Estimates, from a fitted model

Columns: ML-estimated thermal conductivity [W/(m K)]; ML-estimated Debye temperature Θ_D [kelvin]; ML-estimated formation energy [eV/at.]
In4PtS9Sn: 1.7 244 -0.66
As2LiPr: 9 294 -1.13
Cs7GaMnPbSe8: 0.46 131 -1.19
SrAg2GeSe4: 0.51 176 -0.77
Cd0.06Zn0.94Te: 6.0 220 -0.59
LiY0.92Er0.08F4: 4.9 421 -4.06
Rb3CeP2S8: 0.8 203 -1.32
Ge2Li2Se5 [Pna21]: 1.6 216 -0.70
GdNiSb: 2.5 299 -0.95
Li3GdN2: 4.7 538 -0.93
Zr0.43Ti0.57CoSb: 13 399 -0.71
CuSbYb: 2.6 236 -0.71
Tl3PS3: 0.45 121 -0.39
BrCdK3O5: 0.9 264 -1.21
AgF8LiYb2: 1.7 329 -3.56
BaGeIn2Se6: 0.54 191 -0.95
Nd3Ga5Ag2PdO14: 2.1 376 -2.30
Y3Be3AlS9: 1.9 392 -1.77
Bi4Cl2O9Zr2: 1.7 291 -2.15
CoHfZn: 14 312 -0.37
As2Co2MnO8: 2.6 400 -1.57
Ba2Bi12Fe7Se27: 0.77 171 -0.50
Er3Fe5O12: 5.4 503 -2.60
Zr0.48Y0.52O1.926: 2.4 581 -3.82